Estimates, from a fitted model

For each compound: ML-estimated bandgap [electron volts]; ML-estimated formation enthalpy [eV/atom]
BiTe0.94S0.06Br: 0.62 -0.44
Na0.12Li1.88V4CuO12: 1.99 -2.3
Ag2KTeS6: 2.04 -0.31
CuTi1.16Sn0.84S4: 0.51 -1.0
Pr2CdSe4: 1.77 -1.7
Li2In2Ge0.95Sn0.05Se6: 2.29 -0.80
Ca3B1.8Al0.2N4: 3.84 -1.3
CrGd2Cl2O11: 3.33 -1.6
Cu0.91Al1.09Se1.9: 2.68 -0.80
CuFe0.86Zn0.14O2: 1.46 -1.3
Ir0.2Rh0.8SbSe4: 0.83 -0.36
BaGa2Te4: 1.41 -0.9
Sr2.25Ba0.75P2O8: 7.31 -3.3
Li3WClO4: 5.19 -2.3
CrSrBr4: 2.94 -1.7
GaSiTe3: 1.04 -0.30
In0.79Cu1.21Se2.1: 0.89 -0.46
Sb3ClO4: 3.12 -1.4
BaK2Te4Sn: 1.55 -1.1
Cs2TeBr5.4Cl0.6: 2.21 -1.2
SmErSe3: 1.53 -2.1
Sn0.85Ni0.15O2: 3.28 -1.8
PtSeS: 0.85 -0.38
Pnma PbIBr: 2.95 -0.76
NaTbSe0.3S1.7: 3.37 -2.1
K2SeI6: 1.32 -0.69
Cd2GeSe4: 1.83 -0.56
Sr3Mn2Te5S9: 1.38 -0.9
Sn0.25Si0.75As: 1.01 -0.13
TaSmSr2O6: 4.44 -3.4
EuP4S7: 2.00 -0.66
Cd4Cr3EuNaO15: 2.34 -1.9